Approximate values: calculated results with some random noise added.

Based on approximate r2SCAN+rVV10 with HSE06 band edges, the Schottky barrier Φ_n for the iridium (111)/sodium oxide (111) (antifluorite type) interface is estimated at about 2.76 eV.
What does approximate HSE give for the impurity segregation energy (interface minus bulk Al0.5Ga0.5As) of O incorporated on the As sublattice at the Al0.5Ga0.5As-on-GaAs(001) interface (1.56 × 10¹⁴ atoms per square centimeter)? 0.01 eV.
Applied to a vacant O site in hexagonal La2O3 (#164), approximate HSE gives the (2+/1+) level relative to the valence band maximum as about 3.58 eV.
Approximate r2SCAN+rVV10 with HSE06 band edges puts the conduction band lineup (WTeS measured from HfSeS) for the 2D heterostructure WTeS/HfSeS at about 0.0 eV.
For the Ge-W pair (Ge(In)–W(In)) in bixbyite In2O3, we find the approximate HSE E_b for neutral defects (positive = bound) to be about -0.63 eV.
If you need the valence band lineup (PtO2 measured from phosphorene) for the 2D heterostructure phosphorene/platinum dioxide (remark: this method failed a lab check: barrier for holes), approximate r2SCAN+rVV10 with HSE06 band edges gives -2.86 eV.
Approximate r2SCAN with HSE06 band edges | erbium antimonide deposited on β-Ga2O3 (100) (remark: this method failed its lab check; 4f levels left out) | Schottky barrier Φ_n | about 0.2 eV
The approximate HSE functional places the E_b for (Ga(Mg)–Ga(Mg))⁰ from Ga(Mg)¹⁻ + Ga(Mg)¹⁺ (positive = bound) for the Ga-Ga pair (Ga(Mg)–Ga(Mg)) in MgO at 0.46 eV.
When the F-Ga pair (F(O)–Ga(Al)) in α-Al2O3 is treated with approximate HSE, the metastable (1+/0) level's depth below the conduction band minimum is 1.05 eV.
Here the valence band lineup (ZrS2 measured from Ba3P14) for the P-3m1 zirconium disulfide (0001)/P21/c Ba3P14 (10-1) interface is given by approximate r2SCAN+rVV10 with HSE06 band edges as -0.30 eV.
What does approximate PBE0 give for the E_b for (S(O)–Sn(Hf))⁸⁺ from S(O)⁸⁺ + Sn(Hf)⁰ (positive = bound) of the S-Sn pair (S(O)–Sn(Hf)) in monoclinic HfO2 (#14) (remark: S_O–Sn_Hf(+8) has rearranged away from the named sites; the host may rearrange around S_O–Sn_Hf(+8); S_O–Sn_Hf(+8) may not be converged; S_O(+8) may not be converged; a level of S_O–Sn_Hf may be missing)? about -0.20 eV.
Approximate HSE | the F-Nb pair (F(O)–Nb(Hf)) in monoclinic HfO2 (#14) | (1+/0) level's depth below the conduction band minimum | about 1.4 eV
What does approximate r2SCAN+rVV10 give for the work per unit area to separate the interface into two free surfaces of Pm-3m ZrIr3 (111) grown on I4122 cadmium diarsenide (100) (remark: this method failed a lab check: work of separation)? about 2.71 J m-2.
Turning to the junction between β-Ga2O3 and β-AlIn0.25Ga0.75O3, strained to β-Ga2O3 (001), the approximate dielectric-dependent hybrid with spin–orbit coupling conduction band lineup (β-AlIn0.25Ga0.75O3 measured from β-Ga2O3) amounts to about 0.72 eV.
Here the segregation energy from bulk Ge for Al incorporated on Ge or Si sites at the boundary between the Ge layer and the underlying Si(001) (0.84 × 10¹⁴ atoms per square centimeter) is given by approximate r²SCAN as 0.08 eV.
Approximate r2SCAN+rVV10 with HSE06 band edges valence band lineup (RbYS2 measured from BaMg2Bi2) for R-3m RbYS2(0001) on P-3m1 BaMg2Bi2(0001): 0.25 eV.
Estimated conduction band lineup (MoS2 measured from MgO2H2) for the P63/mmc molybdenum disulfide (0001)/P-3m1 MgO2H2 (0001) interface (approximate r2SCAN+rVV10 with HSE06 band edges): about -4.56 eV.
In the case of the O-vacancy pair (O(C)–Va(Si)) in 3C-SiC (#216) (remark: v_Si can rearrange into a lower defect), the E_b for neutral defects (positive = bound) from approximate HSE is 5.34 eV.
